crystal & space group & case & functional & remark & result \\
\hline
CuPrO$_3$ & Ibca, No. 73 & vacancy-mediated Pr self-diffusion, ion charge: 2, path: the easiest & ML-r2SCAN+U on a learned potential's paths & - & migration barrier 2.45 eV \\
amorphous Ge41Se19S40 & - & - & ML-r2SCAN+D3 & a learned potential made the glass & formation energy -0.22 eV/atom \\
RhTe$_6$Br$_3$ & R$\bar{3}$c, No. 167 & - & ML-r2SCAN+rVV10 & - & hole mass 0.94 m_e \\
Zn8In3Fe5O20 & P1 & - & ML-DFT-r2SCAN & - & bulk modulus 160 GPa \\
BiMnSbO6 & P42nm & - & ML-DFT-r2SCAN & - & shear modulus 68 GPa \\
Cu$_5$GaSeSO$_4$ & Cm, No. 8 & - & ML-DFT-r2SCAN & - & plasma frequency 2.00 eV \\
FeMg$_2$O$_4$ & Fd$\bar{3}$m, No. 227 & - & ML-DFT-PBEsol & - & phonon-limited resistivity at 300 K 79 μΩ cm \\
CdBaO$_2$ & P4/mmm, No. 123 & - & ML-DFT-r2SCAN & - & phonon-limited resistivity at 300 K 47 μΩ cm \\
Sn$_7$In$_2$ & Cmmm, No. 65 & - & ML-DFT-r2SCAN & - & bulk modulus 48.3 GPa \\
BaCl$_2$ (2L) & - & - & ML-r2SCAN+rVV10 & this method failed a lab check & work of separation 0.287 J/m² \\
amorphous Na49Ge29W14Mo8 oxide & - & - & ML-r2SCAN+rVV10 & a learned potential made the glass & density 4.16 g/cm³ \\
amorphous P59Fe34In7 oxide & - & - & ML-r2SCAN+rVV10 & a learned potential made the glass & formation energy -2.33 eV/atom \\